Machine-learning estimates for real and hypothetical materials (not simulated directly):

Ta3Ti3SnBi in P-3m1 / ML-r²SCAN / shear sound velocity 2.21 km s⁻¹
ScCoTaSn in F$\bar{4}$3m / ML-r²SCAN / shear sound velocity 2.62 km s⁻¹
Pt$_9$Al$_2$Ta in P4/mmm / ML-r²SCAN / shear sound velocity 2.35 km s⁻¹
Bi$_6$ZnO$_8$(SeO$_4$)$_2$ in C2 / ML-r²SCAN / shear sound velocity 1.87 km s⁻¹
Ag$_2$GaV in C2/c / ML-r²SCAN / shear sound velocity 2.05 km s⁻¹
PdSiF$_6$ in Fm$\bar{3}$m / ML-r²SCAN / shear sound velocity 3.06 km s⁻¹
Ag$_2$ZnGeSe$_2$S$_2$ in Pmn2$_1$ / ML-r²SCAN / shear sound velocity 1.85 km s⁻¹
YCu$_3$Si$_2$Ni$_6$ in C2/m / ML-r²SCAN / shear sound velocity 3.01 km s⁻¹
Au$_2$Zn$_6$Si$_3$ in P$\bar{6}$2m / ML-r²SCAN / shear sound velocity 1.79 km s⁻¹
La$_3$MnGaS$_7$ in P6$_3$ / ML-r²SCAN / shear sound velocity 2.55 km s⁻¹
Ag$_2$NiO$_2$ in Immm / ML-r2SCAN+U / shear sound velocity 1.76 km s⁻¹
LaSb$_3$ in Pm$\bar{3}$m / ML-r²SCAN / shear sound velocity 1.46 km s⁻¹
Mg$_4$InSn$_4$Ru in I4/m / ML-r²SCAN / shear sound velocity 1.67 km s⁻¹
Zr$_2$AlNi$_3$B$_3$ in P2$_1$/c / ML-r²SCAN / shear sound velocity 4.30 km s⁻¹
ScCaCo2Ni2 in Imm2 / ML-r²SCAN / shear sound velocity 2.83 km s⁻¹
Fr$_4$NbBr$_2$Cl$_6$ in P$\bar{3}$m1 / ML-r2SCAN+rVV10 / shear sound velocity 1.26 km s⁻¹